Estimated by a model fitted to DFT

Formula & Functional & Remark & Ideal work of separation [J/m^2] \\
\hline
NbIr(101) with a niobium phosphide (001) overlayer & ML-r²SCAN+rVV10 & - & 4.3 \\
potassium tantalate (100) with a silicon(100) overlayer & ML-r²SCAN+rVV10 & - & 1.55 \\
cadmium telluride (111)B with a TbHg(111) overlayer & ML-r²SCAN+rVV10 & this method failed a lab check: work of separation & 1.9 \\
cobalt monogermanide (110) with a silver(110) overlayer & ML-r²SCAN+rVV10 & - & 2.15 \\